- Sc3Au4In2 [C2/m]: ML-DFT (r2SCAN) Re(ε) at 633 nm -1.3
- Fm-3m ZrN(100) on R-3 NaBiO3(0001): ML-r2SCAN+rVV10 with HSE06 band edges (remark: this method failed a lab check) φ_Bp 3.22 eV